Machine-learning estimates for materials that may not exist (not first-principles results):

When C7PoO16 (P2, #3) is calculated with ML-hybrid DFT (HSE06), the E_form is -1.0 eV atom⁻¹.
We ran ML-r2SCAN+rVV10 on Mg2HgZnSe4 (I-42m) and found that its E_form is -1.0 eV atom⁻¹.
We ran ML-DFT (r2SCAN) on AlMgRbS3 (Cmcm, #63) and found that its E_form is -1.5 eV atom⁻¹.
We ran ML-DFT (r2SCAN) on Pt3SrSi2 (C2/m, #12) and found that its E_form is -0.9 eV atom⁻¹.